Fm-3m KF(100)/F-43m GaN(100) by ML-r2SCAN+rVV10 (remark: this method failed a lab check) => work of separation 1.01 J/m²
Pb(001) on a Mo-ended CuAl2-structured Mo2B(001) substrate by ML-r2SCAN+rVV10 (remark: this method failed a lab check) => work of separation 2.49 J/m²
tetragonal CeGdCu2O2Te2 (100) surface [P4mm, #99], from the bulk band edges by ML-HSE06 hybrid DFT => ionization energy 4.16 eV
F-43m HfPdSn(100)/Amm2 BaTiO3(100) junction by ML-r2SCAN+rVV10 with HSE06 band edges => valence offset (film less substrate) 3.16 eV